# Values estimated by a neural network for real and hypothetical materials (not calculations)

Formula & Symmetry & Functional & Result \\
\hline
BiInSe₃ (bismuth indium selenide) & P-31m & ML-r2SCAN+rVV10 & specific isochoric heat capacity cv at T = 298 K 0.217 J/(g K) \\
AgZnSc2 & P2/m & ML-r2SCAN & real part of the dielectric constant at a wavelength of 633 nm -0.9 \\
MgMn₂HfO₆ (magnesium manganese hafnium oxide) & R3 & ML-r2SCAN+U & Debye temperature (ΘD) 517 K \\
Ba-Pt compound Ba₇Pt & C2/c & ML-r2SCAN & total magnetic moment per atom 0.015 μB per atom \\
Ca₂Ni₃RuAs₄ (calcium nickel ruthenium arsenide) & P-4m2 & ML-r2SCAN & theoretical density 6.62 g/cm3 \\
Ti₄CuN₂ (titanium copper nitride) & Cmcm & ML-r2SCAN & theoretical density 5.59 g/cm3 \\
Bi₄S₃ (bismuth sulfide) & R-3m & ML-r2SCAN+rVV10 & ZPVE 21.8 meV per atom \\
SrYCuSe₂S & Cmcm & ML-r2SCAN+rVV10 & vibrational free energy F_vib at T = 50 K 26.7 meV per atom \\
LaYLuN₄ (lanthanum yttrium lutetium nitride) & C2/m & ML-r2SCAN & E-modulus 157 GPa \\
Sc-Ni-Pt compound ScNi₂Pt₅ & I4/mmm & ML-r2SCAN & imaginary part of the interband dielectric function at 2 eV 27.5 \\
YAl₃TcNiB₄ & P4mm & ML-r2SCAN & hyperbolic spectral bandwidth Δ(ħω) 0.000 eV \\
Ce-Mg-Sr compound CeMgSr₄ & F-43m & ML-r2SCAN & vibrational free energy F_vib at T = 1000 K -571 meV per atom \\